Machine-learning estimates, not calculations

## c-BN, Cl on N's site next to Si on B's site
surrogate HSE06 results
binding energy for Cl_N(0) + Si_B(+1) → Cl_N–Si_B(+1): 1.58 eV

## 4H-SiC [P63mc], vanadium (V, which isn't a vacancy) on Si's site next to vanadium (V, which isn't a vacancy) on Si's site
surrogate HSE results
remark: shallow levels aren't counted
transition level above valence band (+2/+1): 0.45 eV

## wurtzite AlN [P63mc], substitutional Si on the Al site paired with a single Ta atom replacing Al at nearest-neighbour distance
ML-predicted HSE06 results
remark: shallow levels aren't counted
+3/+2 level relative to the VBM: 2.96 eV

## monoclinic HfO<sub>2</sub> [P2<sub>1</sub>/c], Si substitutional on Hf neighboring vanadium in an interstitial position
surrogate HSE06 hybrid DFT results
pairing energy (> 0 is attractive) for (Si<sub>Hf</sub>–vanadium<sub>i</sub>)<sup>•</sup> from Si<sub>Hf</sub><sup>×</sup> + vanadium<sub>i</sub><sup>•</sup>: 1.36 eV

## θ-Al2O3, N_O-Be_i complex
ML-predicted HSE06 results
remark: shallow levels aren't counted
ε(+3/+2) referenced to the valence band edge: 0.12 eV

## C, As_C-V_C pair in charge state +1, diamond-cubic
estimated r2SCAN results
rate-limiting migration barrier: 8.83 eV

## C-type Y2O3, W_Y-V_O complex
estimated HSE06 results
remark: shallow levels aren't counted
E(-1/-3) − E_VBM: 5.21 eV

## monoclinic ZrO2 [P21/c], complex of a Ba_Zr substitution and a F atom at an interstitial site
ML-HSE06 results
charge-conserving binding energy for Ba_Zr(0) + F_i(0) → Ba_Zr–F_i(0): 1.53 eV